Estimates from a network trained on simulations:

[ML-HSE06 + spin-orbit coupling] InₓGa₁₋ₓAs (x = 0.75)/InₓAl₁₋ₓAs (x = 0.625) heterojunction, (001) orientation, at the in-plane lattice constant of InP (remark: this method failed a lab check): CBM of the second layer relative to the first layer = 0.47 eV
[ML-HSE06 + spin-orbit coupling] In₀.₁₈₇₅Al₀.₇₅Ga₀.₀₆₂₅As₀.₁₈₇₅P₀.₈₁₂₅/AlₓGa₁₋ₓAs (x = 0.5625) heterojunction, (001) orientation, at the in-plane lattice constant of GaAs (remark: this method failed a lab check): CBM of the second layer relative to the first layer = 0.40 eV
[ML-HSE06 + spin-orbit coupling] In0.5Ga0.5As/AlP on In0.36Ga0.64As(001) (remark: this method failed a lab check): CBM of the second layer relative to the first layer = 0.15 eV
[ML-HSE06 + spin-orbit coupling] Zn₀.₅₆₂₅Mg₀.₄₃₇₅S₀.₃₁₂₅Se₀.₆₈₇₅/AlP₁₋ₓSbₓ (x = 0.3125) heterojunction, (110) orientation, at the in-plane lattice constant of GaAs (remark: this method failed a lab check): CBM of the second layer relative to the first layer = -0.15 eV
[ML-HSE06 + spin-orbit coupling] Ge/In0.1875Ga0.8125As on InP(110) (remark: this method failed a lab check): CBM of the second layer relative to the first layer = 0.02 eV
[ML-HSE06 + spin-orbit coupling] Al₀.₃₇₅Ga₀.₆₂₅As₀.₆₈₇₅P₀.₃₁₂₅/Si₁₋ₓGeₓ (x = 0.53125) heterojunction, (110) orientation, at the in-plane lattice constant of Sn (remark: this method failed a lab check): CBM of the second layer relative to the first layer = -0.38 eV
[ML-HSE06 + spin-orbit coupling] InAs0.5625P0.4375/Al0.25Ga0.75As0.125Sb0.875 on InAs0.125P0.875(001) (remark: this method failed a lab check): CBM of the second layer relative to the first layer = 0.90 eV
[ML-HSE06 + spin-orbit coupling] InₓGa₁₋ₓAs (x = 0.75)/AlₓGa₁₋ₓAs (x = 0.75) heterojunction, (001) orientation, at the in-plane lattice constant of InAs (remark: this method failed a lab check): CBM of the second layer relative to the first layer = 0.82 eV
[ML-HSE06 + spin-orbit coupling] Al0.125Ga0.875As0.625Sb0.375/In0.1875Al0.8125Sb on InP(001) (remark: this method failed a lab check): CBM of the second layer relative to the first layer = 0.33 eV
[ML-HSE06 + spin-orbit coupling] Al₀.₅Ga₀.₅As₀.₁₂₅Sb₀.₈₇₅/ZnTe heterojunction, (110) orientation, at the in-plane lattice constant of GaSb (remark: this method failed a lab check): CBM of the second layer relative to the first layer = 0.26 eV
[ML-HSE06 + spin-orbit coupling] In₀.₅Ga₀.₅As₀.₅₆₂₅P₀.₄₃₇₅/InₓGa₁₋ₓP (x = 0.5625) heterojunction, (001) orientation, at the in-plane lattice constant of In₀.₃₇₅Al₀.₆₂₅As (remark: this method failed a lab check): CBM of the second layer relative to the first layer = 0.24 eV
[ML-HSE06 + spin-orbit coupling] AlAs₁₋ₓPₓ (x = 0.5)/In₀.₈₁₂₅Al₀.₀₆₂₅Ga₀.₁₂₅As₀.₂₅P₀.₇₅ heterojunction, (110) orientation, at the in-plane lattice constant of GaAs (remark: this method failed a lab check): CBM of the second layer relative to the first layer = -0.09 eV
[ML-HSE06 + spin-orbit coupling] AlₓGa₁₋ₓN (x = 0.0625)/In₀.₂₅Al₀.₆₂₅Ga₀.₁₂₅N heterojunction, (101̄0) orientation, at the in-plane lattice constant of Al₀.₂₅Ga₀.₇₅N (remark: this method failed a lab check): CBM of the second layer relative to the first layer = -0.13 eV
[ML-HSE06 + spin-orbit coupling] InP/In₀.₄₃₇₅Al₀.₅₆₂₅As₀.₈₇₅Sb₀.₁₂₅ heterojunction, (001) orientation, at the in-plane lattice constant of In₀.₃₇₅Ga₀.₆₂₅As (remark: this method failed a lab check): CBM of the second layer relative to the first layer = 0.31 eV
[ML-HSE06 + spin-orbit coupling] In0.375Ga0.625As/Zn0.0625Cd0.25Mg0.6875Se on InP(001) (remark: this method failed a lab check): CBM of the second layer relative to the first layer = 0.69 eV
[ML-HSE06 + spin-orbit coupling] InₓGa₁₋ₓP (x = 0.1875)/GaAs heterojunction, (001) orientation, at the in-plane lattice constant of InP (remark: this method failed a lab check): CBM of the second layer relative to the first layer = -0.27 eV